Estimated by a model fitted to DFT

Task: estimate the estimated r2SCAN+rVV10 result for trigonal Ti3O(0001)/CaCu5-type ThIr5(11-21).
Answer: work of separation W_sep 5.8 J m⁻²

Q: What does estimated r2SCAN+rVV10 give for monoclinic SrBi2O4(100)/tetragonal Cu2ZnGeS4(110)?
A: The work of separation W_sep is 0.3 J m⁻².

Q: What does estimated r2SCAN+rVV10 give for fcc Cu(110)/monoclinic Cu2SnS3(010) (remark: this method failed a lab check: work of separation)?
A: The work of separation W_sep is 1.9 J m⁻².

Q: What does estimated r2SCAN+rVV10 give for rock-salt NbN(100)/rhombohedral Y2C(0001)?
A: The work of separation W_sep is 2.4 J m⁻².

Task: estimate the estimated r2SCAN+rVV10 result for β-Co(111)/rhombohedral Ni3C(01-12).
Answer: work of separation W_sep 3.8 J m⁻²

Task: estimate the estimated r2SCAN+rVV10 result for hexagonal LiPd(0001)/hexagonal MoS2(0001) (remark: this method failed a lab check: work of separation).
Answer: work of separation W_sep 1.7 J m⁻²

Q: What does estimated r2SCAN+rVV10 give for cubic YPd3(100)/cubic ZrC(100)?
A: The work of separation W_sep is 2.8 J m⁻².

Task: estimate the estimated r2SCAN+rVV10 result for D019 Ti3Al(10-10)/tetragonal Sn(100).
Answer: work of separation W_sep 2.9 J m⁻²

Q: What does estimated r2SCAN+rVV10 give for P63/mmc Re(0001) on F-43m CdTe(111)B (remark: this method failed a lab check: work of separation)?
A: The work of separation W_sep is 1.8 J m⁻².

Q: What does estimated r2SCAN+rVV10 give for hexagonal Pt2B(10-10)/hexagonal AlN(10-10) (remark: this method failed a lab check: work of separation)?
A: The work of separation W_sep is 2.9 J m⁻².

Q: What does estimated r2SCAN+rVV10 give for monoclinic La2Si2O7(001)/TiO2(101) (P42/mnm)?
A: The work of separation W_sep is 1.7 J m⁻².

Q: What does estimated r2SCAN+rVV10 give for AgMg(110) on ZnF2(110) (rutile structure) (remark: this method failed a lab check: a work of adhesion's change between two substrates)?
A: The work of separation W_sep is 1 J m⁻².

Task: estimate the estimated r2SCAN+rVV10 result for orthorhombic Ir2Si(001)/rhombohedral perovskite LaCuO3(10-14).
Answer: work of separation W_sep 3 J m⁻²

Q: What does estimated r2SCAN+rVV10 give for cubic RbI(100)/cubic LiBr(100)?
A: The work of separation W_sep is 0.2 J m⁻².

Q: What does estimated r2SCAN+rVV10 give for Pm-3m TiTc(100) on I41/amd Zr9S2(001)?
A: The work of separation W_sep is 5.5 J m⁻².

Q: What does estimated r2SCAN+rVV10 give for β-Co(100)/cubic YN(100) (remark: this method failed a lab check: work of separation)?
A: The work of separation W_sep is 1.4 J m⁻².

Q: What does estimated r2SCAN+rVV10 give for Hf(0001) on LaAlO3(10−10) (rhombohedral perovskite structure) (remark: this method failed a lab check: a work of adhesion's change between two substrates)?
A: The work of separation W_sep is 2.4 J m⁻².

Task: estimate the estimated r2SCAN+rVV10 result for I-42d AgInTe2(110) on P-3m1 AgScSe2(10-14).
Answer: work of separation W_sep 0.5 J m⁻²

Q: What does estimated r2SCAN+rVV10 give for body-centered cubic Li(100)/tetragonal Nb4N5(001)?
A: The work of separation W_sep is 2 J m⁻².

Task: estimate the estimated r2SCAN+rVV10 result for orthorhombic ZrGe2(001)/tetragonal MgF2(100) (remark: this method failed a lab check: work of separation).
Answer: work of separation W_sep 0.5 J m⁻²

Task: estimate the estimated r2SCAN+rVV10 result for CuAu-type NbIr(110)/monoclinic Ga4GeO8(20-1) (remark: this method failed a lab check: work of separation).
Answer: work of separation W_sep 1.4 J m⁻²

Task: estimate the estimated r2SCAN+rVV10 result for Cmcm ScSi(001) on Pm-3m KMgF3(100) (remark: this method failed a lab check: work of separation).
Answer: work of separation W_sep 0.6 J m⁻²

Q: What does estimated r2SCAN+rVV10 give for Al3Sc(111)/BaO(001) (remark: this method failed a lab check: a work of adhesion's change between two substrates)?
A: The work of separation W_sep is 0.8 J m⁻².

Task: estimate the estimated r2SCAN+rVV10 result for P-3m1 ZrS2(0001) on F-43m BP(111)B.
Answer: work of separation W_sep 0.5 J m⁻²